At the ML-r2SCAN+rVV10 level, Sr2CaGa2P4 (strontium calcium gallium phosphide) [C2/m] shows a transverse sound velocity of 2.88 km s⁻¹.

At the ML-r2SCAN meta-GGA level, SrCa3FeCo3Sn4 [C2/m] shows a transverse sound velocity of 2.36 km s⁻¹.

At the ML-r2SCAN meta-GGA level, Hf2Al2V3Zn2Ge4 [Cm] shows a transverse sound velocity of 3.21 km s⁻¹.

At the ML-r2SCAN meta-GGA level, BaSnP2 (barium tin phosphide) [C2/c] shows a transverse sound velocity of 2.19 km s⁻¹.

At the ML-r2SCAN meta-GGA level, In4Te3MoO16F4 [P4/nmm] shows a transverse sound velocity of 3.02 km s⁻¹.

According to ML-r2SCAN meta-GGA, Ca2Ga3Mg [Cm] has a transverse sound velocity of 3.00 km s⁻¹.

At the ML-r2SCAN meta-GGA level, the Nb-Pd-Al compound NbPd6Al [P4/mmm] shows a transverse sound velocity of 2.88 km s⁻¹.

According to ML-r2SCAN meta-GGA, the La-In-Re compound La6InRe [I4/mmm] has a transverse sound velocity of 1.52 km s⁻¹.

According to ML-r2SCAN meta-GGA, Ho2Zr2Fe4Si6C [Pmm2] has a transverse sound velocity of 3.71 km s⁻¹.

According to ML-r2SCAN meta-GGA, KSbTe2 [Fd-3m] has a transverse sound velocity of 1.81 km s⁻¹.

At the ML-r2SCAN meta-GGA level, the Fe-Ni-Ag compound FeNi4Ag [Cmmm] shows a transverse sound velocity of 2.81 km s⁻¹.

According to ML-r2SCAN meta-GGA, Sc6Mn2Al3Ni2Ge5 [P4/mmm] has a transverse sound velocity of 3.72 km s⁻¹.

At the ML-r2SCAN meta-GGA level, the Sr-Pd-Zn compound SrPd2Zn [R-3m] shows a transverse sound velocity of 2.07 km s⁻¹.

At the ML-r2SCAN meta-GGA level, Sc2Ga2FeGeIr6 [R-3m] shows a transverse sound velocity of 2.51 km s⁻¹.

At the ML-r2SCAN meta-GGA level, Sr2Ca2P2O [I4/mmm] shows a transverse sound velocity of 3.70 km s⁻¹.

According to ML-r2SCAN meta-GGA, the Y-Sc-Cu-Ga compound YScCuGa [F-43m] has a transverse sound velocity of 2.73 km s⁻¹.

According to ML-r2SCAN meta-GGA, Ti2CuN (titanium copper nitride) [Cmcm] has a transverse sound velocity of 3.92 km s⁻¹.

At the ML-r2SCAN+rVV10 level, Sr2Si2Se5 [P2_1/c] shows a transverse sound velocity of 2.21 km s⁻¹.

According to ML-r2SCAN meta-GGA, the Y-Co-Ga compound Y3Co2Ga [P4/mmm] has a transverse sound velocity of 2.80 km s⁻¹.

According to ML-r2SCAN+U, Mg14NiScO16 (magnesium nickel scandium oxide) [Pmmm] has a transverse sound velocity of 5.76 km s⁻¹.

At the ML-r2SCAN meta-GGA level, Ca2MnCu3As4 (calcium manganese copper arsenide) [P-4m2] shows a transverse sound velocity of 2.41 km s⁻¹.

According to ML-r2SCAN meta-GGA, Sc3Mg3RhRu2 [P-62m] has a transverse sound velocity of 2.43 km s⁻¹.

At the ML-r2SCAN meta-GGA level, TaIr2Sb (tantalum iridium antimonide) [Pnma] shows a transverse sound velocity of 2.01 km s⁻¹.

According to ML-r2SCAN meta-GGA, ordered Hf0.5Ti0.5Rh [P4/mmm] has a transverse sound velocity of 2.06 km s⁻¹.

According to ML-r2SCAN meta-GGA, C2H8N5O3P [P2_1/c] has a transverse sound velocity of 2.26 km s⁻¹.

At the ML-r2SCAN+rVV10 level, Sr5Bi4 [I4/m] shows a transverse sound velocity of 1.61 km s⁻¹.

According to ML-r2SCAN meta-GGA, the Mg-Pd-In compound Mg5PdIn4 [P4/mmm] has a transverse sound velocity of 1.70 km s⁻¹.

At the ML-r2SCAN meta-GGA level, AgNO3 [R3m] shows a transverse sound velocity of 1.32 km s⁻¹.

According to ML-r2SCAN meta-GGA, CaZn3Ga2Ag3Rh2 [Cmmm] has a transverse sound velocity of 2.04 km s⁻¹.

According to ML-r2SCAN meta-GGA, Ta3Mn2Rh [P4/mmm] has a transverse sound velocity of 2.54 km s⁻¹.

At the ML-r2SCAN meta-GGA level, the Mn-Ir compound MnIr3 [P6_3/mmc] shows a transverse sound velocity of 2.63 km s⁻¹.

According to ML-r2SCAN+rVV10, Cu4GeSe3S4 [P31m] has a transverse sound velocity of 1.98 km s⁻¹.